# ML estimates for real and hypothetical materials

[ML-DFT (r2SCAN)] Sc₃BiN(100) surface (No. 221): surface energy = 0.8 J/m²
[ML-DFT (r2SCAN)] HoPtGa (No. 62): bulk resistivity at room temperature = 34 uOhm cm
[ML-DFT (r2SCAN)] ZnSn₃O₆ (No. 206), one tin and one zinc atom with their lattice sites swapped, charge: 0: close anti-site pair energy = 0.1 eV
[ML-r2SCAN+U] NaTi₄Ru₄O₁₃ (No. 148): formation enthalpy = -2.2 eV/atom